Estimates for ideal, clean interfaces

compound & functional & remark & ideal work of separation [J/m²] \\
\hline
V(110) on Pt-ended PtCoO2(0001) (delafossite structure) & ML-estimated r2SCAN+rVV10 & this method has passed no lab check, and failed one on pairs that react & 7.72 \\
tetragonal AgTcO₄(101) with a fcc Cu(100) overlayer & ML-estimated r2SCAN+rVV10 & this method failed a lab check: work of separation & 1.4 \\
hexagonal Ti(0001) with a hexagonal Ta₂GaC(0001) overlayer & ML-estimated r2SCAN+rVV10 & - & 5.09 \\
cubic La(100) with a D0a Cu₃Al(001) overlayer & ML-estimated r2SCAN+rVV10 & - & 2.39 \\
monoclinic Y₂Si₂O₇(010) with a face-centered cubic Pb(111) overlayer & ML-estimated r2SCAN+rVV10 & this method failed a lab check: work of separation & 0.72 \\
Pnnm Pd2B(110) on I-42d AgInSe2(101) & ML-estimated r2SCAN+rVV10 & this method failed a lab check: work of separation & 1.35 \\
ε-Cu₁₅Si₄(110) with a cubic Laves phase MgCu₂(110) overlayer & ML-estimated r2SCAN+rVV10 & - & 3.28 \\
rhombohedral Zr₃O(101̄1) with an orthorhombic Nb₂C(011) overlayer & ML-estimated r2SCAN+rVV10 & - & 3.45 \\
β-ZrMo₂O₈(111̄) with a monoclinic LuTaO₄(010) overlayer & ML-estimated r2SCAN+rVV10 & - & 1.65 \\
cubic Na₂Se(111) with a cubic TiIr₃(111) overlayer & ML-estimated r2SCAN+rVV10 & this method failed a lab check: work of separation & 0.8 \\
cubic CoGa(110) with a cubic YZn(110) overlayer & ML-estimated r2SCAN+rVV10 & - & 2.87 \\
hexagonal Ta₄AlC₃(0001) with a hexagonal Zr(101̄0) overlayer & ML-estimated r2SCAN+rVV10 & - & 4.29 \\